| Crystal | Symmetry | Functional | Remark | Predicted band gap [eV] |
|---|---|---|---|---|
| monoclinic HgZnO$_{2}$HCl | #11 | ML-HSE06+D3 | - | 3.0 |
| orthorhombic HfK$_{2}$S$_{3}$ | #21 | ML-HSE06 | - | 3.0 |
| Rb4Mg2Ag2Cl5F5 | R-3 | ML-HSE06 | - | 4.5 |
| orthorhombic PBr$_{5}$ (phosphorus pentabromide) | #59 | ML-HSE06 | - | 2.5 |
| rhombohedral UEu$_{3}$Na$_{4}$S$_{8}$ | #166 | ML-HSE06 | - | 0.0 |
| monoclinic Ga$_{6}$Sr$_{5}$O$_{14}$ | #14 | ML-HSE06 | - | 4.7 |
| hexagonal Ir$_{4}$BiSr$_{9}$Ba$_{6}$ | #183 | ML-HSE06 | - | 0.0 |
| Sc5Co2Sb | I4/mcm | ML-HSE06 | - | 0.0 |
| monoclinic Mn$_{2}$TlAsO$_{6}$ | #12 | ML-HSE06 | - | 3.2 |
| Mg₂SnReI₄ | Cmcm, #63 | ML-HSE06 | - | 0.9 |
| orthorhombic Pu$_{2}$ScTe$_{6}$ | #71 | ML-HSE06 | - | 0.0 |
| triclinic MoLu$_{2}$LaRa$_{3}$N$_{7}$ | #1 | ML-HSE06 | - | 1.9 |
| PdAlF6 | P-1 | ML-HSE06 | - | 2.9 |
| Na2ZnPH | C2/m | ML-HSE06 | - | 2.4 |
| orthorhombic TiCuY$_{2}$O$_{6}$ | #26 | ML-HSE06 | - | 3.1 |
| tetragonal GaRbTe$_{2}$ | #140 | ML-HSE06 | - | 1.5 |
| BeZnSe2 | I-42d | ML-GW (G0W0@r2SCAN) | - | 4.1 |
| tetragonal Rb$_{2}$MnGaO$_{8}$H$_{4}$ | #82 | ML-GW (G0W0@HSE06) | - | 4.7 |
| Sr3Tb7Zn3Te3 | Amm2 | ML-HSE06 | 4f levels left out | 0.0 |
| rhombohedral WKO$_{3}$ | #161 | ML-HSE06 | - | 0.0 |
| AgLa(CO3)2 | C2/c | ML-HSE06 | - | 5.1 |
| orthorhombic Nb$_{2}$AsO$_{6}$F | #74 | ML-HSE06 | - | 2.7 |
| monoclinic Zn$_{4}$Na$_{4}$S$_{3}$O$_{3}$ | #11 | ML-HSE06 | - | 3.1 |
| trigonal RhTa$_{3}$Ge$_{2}$C | #156 | ML-HSE06 | - | 0.0 |
| trigonal NbCsSeBr$_{4}$ | #157 | ML-G0W0 with spin-orbit coupling | - | 2.9 |
| orthorhombic Mn$_{2}$CaO$_{4}$ | #62 | ML-HSE06 | - | 2.6 |
| Mg2SnGeP4 | I-4 | ML-HSE06 | - | 2.2 |
| monoclinic Fe$_{2}$Tl$_{2}$GeSe$_{6}$ | #12 | ML-HSE06 | - | 0.6 |
| monoclinic U$_{2}$CeK$_{3}$S$_{6}$ | #12 | ML-HSE06 | - | 0.7 |
| rhombohedral Zr$_{5}$SiTe$_{2}$CSe$_{2}$ | #166 | ML-HSE06 | - | 0.0 |
| rhombohedral Co$_{3}$YCs$_{2}$Sb$_{2}$ | #166 | ML-HSE06 | - | 0.1 |
| triclinic TlMn$_{8}$In$_{8}$Si$_{7}$O$_{32}$ | #1 | ML-HSE06 | - | 1.9 |